# ML estimates for known or invented materials

Calculations on Ca3TeW2O9 in Imm2 with ML-r²SCAN yield a crystal density of 5.9 g/cm^3.